Estimates for ideal, clean interfaces

ML-r²SCAN+rVV10 gives trigonal Ti2O(0001) deposited on orthorhombic YAlO3(110) (remark: this method failed a lab check: work of separation) an ideal work of separation (W_sep) of 2.79 J/m2.